A fitted model's guesses for materials that may not exist

crystal; symmetry; theory; result
C2H8GaClN4S2; C2/c; ML-r2SCAN with spin–orbit coupling; conduction band spin-splitting energy 0 meV
Ba3Sr12Mg3Se19 (barium strontium magnesium selenide); P4bm; ML-r2SCAN+rVV10; electron effective mass in the ab plane 0.8 m₀
Pd3AuSi8 (palladium gold silicide); R-3; ML-r2SCAN; cohesive energy Ec 4.6 eV atom⁻¹
FeInWO6; P-31c; ML-r2SCAN with spin–orbit coupling; magnitude of the valence-band spin splitting 0.0 meV
NdGeSi; Imma; ML-r2SCAN; 450 nm reflectance 54 %
Nb(110)–W2C(111) (ζ-Fe2N structure) interface; -; ML-r2SCAN+rVV10; interfacial distance 1.5 Å
intermetallic Ti6IrRh3Au6; Immm; ML-r2SCAN; maximum spin moment within an atomic sphere 0.5 μ_B
O6IrSb2; P-62m; ML-r2SCAN+rVV10; predicted electronic band gap Eg with SOC included 0.0 eV